Surrogate-model predictions for materials that may not exist (not first-principles results).

## Ra₁₂Pt₂S₅O₅ in P-1
ML-DFT (r2SCAN) results
electron effective mass m*: 1.24 m₀

## Ga₂Te₅ in P2₁/c
ML-r2SCAN+rVV10 results
electron effective mass m*: 0.40 m₀

## Fr₂LiAmBr₆ in P1
ML-r2SCAN+rVV10 results
electron effective mass m*: 12.5 m₀

## SrCuMgF₆ in C2/c
ML-r2SCAN+U results
electron effective mass m*: 46 m₀